Estimates for ideal, clean interfaces

orthorhombic CsS(101) on an orthorhombic AlGaN2(100) [wurtzite (11-20)] substrate; surrogate r2SCAN+rVV10; interfacial work of separation 0.44 J/m2
cubic HfW2(111) on a trigonal IrGe4(0001) substrate; surrogate r2SCAN+rVV10; interfacial work of separation 4.56 J/m2
ZnO(10−10)–Al3Sc(111) interface; surrogate r2SCAN+rVV10 (remark: this method failed a lab check: a work of adhesion's change between two substrates); interfacial work of separation 1.97 J/m2
F-43m InP(111)A on R-3m Ge4As2Te7(0001); surrogate r2SCAN+rVV10; interfacial work of separation 0.35 J/m2
P63/mmc NbSe2(0001) on Fm-3m CaSe(100); surrogate r2SCAN+rVV10 (remark: this method failed a lab check: work of separation); interfacial work of separation 0.42 J/m2
P63/mmc Zr3Al3C5(0001) on Fm-3m ThGe(100); surrogate r2SCAN+rVV10; interfacial work of separation 2.04 J/m2
P63/mmc WSe2(0001) on P42/mnm SnO2(101); surrogate r2SCAN+rVV10; interfacial work of separation 0.45 J/m2
Sn(100) on BaO(110) (rock salt structure); surrogate r2SCAN+rVV10 (remark: this method failed a lab check: a work of adhesion's change between two substrates); interfacial work of separation 1.02 J/m2